A fitted model's guesses for real and hypothetical materials

With ML-r2SCAN with HSE06 band edges, we obtain for Te on Bi's site in Bi2WO6 [Pca21] (in the growth that favours it most) (remark: further charges may be stable) a formation energy with Fermi level in mid gap of -0.26 eV. With ML-r2SCAN with HSE06 band edges, we obtain for an As_Se center in GeIrSe [No. 4] (in the growth that favours it most) (remark: further charges may be stable) a formation energy with Fermi level in mid gap of 0.52 eV. Calculations on interstitial F in Cd4OS3 [Pmn21] (in the growth that favours it most) with ML-r2SCAN with HSE06 band edges (remark: further charges may be stable) yield a formation energy with Fermi level in mid gap of 1.08 eV. Calculations on a N_S center in Ga3LaCaS7 [No. 4] (in the growth that favours it most) with ML-r2SCAN with HSE06 band edges (remark: further charges may be stable) yield a formation energy with Fermi level in mid gap of 1.21 eV. Calculations on a N_P center in Ca3Ge2P4 [No. 14] (in the growth that favours it most) with ML-r2SCAN with HSE06 band edges (remark: further charges may be stable) yield a formation energy with Fermi level in mid gap of 1.45 eV. Calculations on a Mg_Bi center in Bi2Ni2ZrMg [No. 122] (in the growth that favours it most) with ML-r2SCAN+rVV10 with HSE06 band edges (remark: further charges may be stable) yield a formation energy with Fermi level in mid gap of 1.96 eV. Calculations on Pd on Cu's site in K2Cu2NpSe4 [C2/m] (in the growth that favours it most) with ML-r2SCAN with HSE06 band edges (remark: further charges may be stable) yield a formation energy with Fermi level in mid gap of 0.71 eV. Calculations on a Fe_Sn center in SnAl5As3Te [No. 8] with an ML model of the study of a defect (r2SCAN, against HSE06's band edges) (remark: further charges may be stable) yield a defect's formation energy in mid-gap, under the growth that favours it of 1.82 eV. Calculations on a Li_i center in Ag2YLaBa2S3O3 [No. 62] (in the growth that favours it most) with ML-r2SCAN with HSE06 band edges (remark: further charges may be stable) yield a formation energy with Fermi level in mid gap of 1.49 eV. Calculations on a Mn_In center in In2Se3 (indium sesquiselenide) [No. 9] (in the growth that favours it most) with ML-r2SCAN+rVV10 with HSE06 band edges (remark: further charges may be stable) yield a formation energy with Fermi level in mid gap of 0.40 eV. Calculations on a H_i center in Na3SbS4 (sodium tetrathioantimonate) [No. 217] (in the growth that favours it most) with ML-r2SCAN with HSE06 band edges (remark: further charges may be stable) yield a formation energy with Fermi level in mid gap of 1.23 eV. Calculations on a Te_i center in HgThTeO [No. 147] (in the growth that favours it most) with ML-r2SCAN+rVV10 with HSE06 band edges (remark: further charges may be stable) yield a formation energy with Fermi level in mid gap of 2.04 eV. Calculations on a H_i center in Cd3Se2S [No. 9] with an ML model of the study of a defect (r2SCAN+rVV10, against HSE06's band edges) (remark: further charges may be stable) yield a defect's formation energy in mid-gap, under the growth that favours it of 1.28 eV. Calculations on an As_Mo center in trigonal hafnium molybdate [No. 163] with an ML model of the study of a defect (r2SCAN+rVV10, against HSE06's band edges) (remark: further charges may be stable) yield a defect's formation energy in mid-gap, under the growth that favours it of 1.63 eV. With an ML model of the study of a defect (r2SCAN+rVV10, against HSE06's band edges, with one trapped carrier's self-interaction removed), we obtain for a F_S center in ordered Mg0.4Cd0.6Te0.2S0.8 [No. 119] (remark: further charges may be stable) a defect's formation energy in mid-gap, under the growth that favours it of 1.43 eV. With ML-r2SCAN+rVV10 with HSE06 band edges, we obtain for an Al_In center in In2AgAsS2 [No. 119] (in the growth that favours it most) (remark: further charges may be stable) a formation energy with Fermi level in mid gap of 0.23 eV. With an ML model of the study of a defect (r2SCAN, against HSE06's band edges), we obtain for a Fe_Sn center in SnIn4S4 [No. 205] (remark: further charges may be stable) a defect's formation energy in mid-gap, under the growth that favours it of 1.92 eV. Calculations on Ag vacancy in Ag2GaBS4 [I-4] (in the growth that favours it most) with ML-r2SCAN with HSE06 band edges (remark: further charges may be stable) yield a formation energy with Fermi level in mid gap of -0.27 eV. With ML-r2SCAN with HSE06 band edges, we obtain for a C_O center in AlNbO4 (aluminum orthoniobate) [No. 12] (in the growth that favours it most) (remark: further charges may be stable) a formation energy with Fermi level in mid gap of 3.81 eV. With an ML model of the study of a defect (r2SCAN+rVV10, against HSE06's band edges), we obtain for an Al_i center in InSb (indium monoantimonide) [No. 186] (remark: further charges may be stable) a defect's formation energy in mid-gap, under the growth that favours it of 1.65 eV. With an ML model of the study of a defect (r2SCAN+rVV10, against HSE06's band edges), we obtain for a Na_i center in AlHgCuTe3 [No. 20] (remark: further charges may be stable) a defect's formation energy in mid-gap, under the growth that favours it of 1.24 eV. With ML-r2SCAN with HSE06 band edges, we obtain for interstitial Cu in NaCuSi6As6 [P2/m] (in the growth that favours it most) (remark: further charges may be stable) a formation energy with Fermi level in mid gap of 0.92 eV. Calculations on a Ga_Sn center in HfNiSn (hafnium nickel stannide) [No. 216] (in the growth that favours it most) with ML-r2SCAN with HSE06 band edges (remark: further charges may be stable) yield a formation energy with Fermi level in mid gap of 0.38 eV. With ML-r2SCAN+rVV10 with HSE06 band edges, we obtain for a Ca_Rb center in HfRbAsS [No. 160] (in the growth that favours it most) (remark: further charges may be stable) a formation energy with Fermi level in mid gap of 0.43 eV.